ZrS0.59Se1.41 is associated with an ML-estimated workfunction of 5.3 eV.
Does anyone have the ML-estimated workfunction of Pd0.99Sb0.01 handy?
It's 5.27 electron-volts.
Panel (b): Rh0.1Ir0.9, room-temperature ML-estimated electron work function 5.46 eV.